Approximate values: calculated results with some random noise added.

Here the complex binding energy for neutral defects (isolated defects minus complex) for Mg on Sc's site next to a vacancy of Sc in cubic Sc2O3 (Ia-3) is given by approximate HSE06 as about 0.8 eV.
We report the approximate HSE06 metastable Ec − ε(+5/+4) for a defect pair of a S atom occupying an O lattice site and a S atom occupying an O lattice site (S_O–S_O) in monoclinic hafnium dioxide (remark: a level of S_O–S_O may be missing) as about 4.63 eV.
According to approximate HSE06, the complex binding energy for Fermi level at the valence band maximum (isolated defects minus complex) for a defect pair of the H interstitial and a F atom occupying an O lattice site (H_i–F_O) in tetragonal hafnium orthosilicate (I4_1/amd) equals -0.36 eV.
Within approximate r²SCAN, the strongest segregation energy for the Pt host with Cu solute at T = 500 K comes to 0.21 eV.
